Surrogate-model predictions for real and hypothetical materials:

According to ML-r²SCAN+U, a single Pd ↔ Cu site swap in monoclinic ZnCu3Pd4F16 (space group Cm, No. 8) (charge: 0) has a defect formation energy E_form of a closely spaced antisite pair of 0.72 eV.